| compound | space group | method | remark | minimum lattice thermal conductivity [W/(m K)] |
|---|---|---|---|---|
| trigonal La9In9Ge3Pt8Rh4 | P-31m | ML-DFT (r2SCAN) | probably metallic, and in good metals electrons carry most of the heat | 0.513 |
| triclinic LaMg3Si2HN6 | P-1 | ML-DFT (r2SCAN) | - | 1.72 |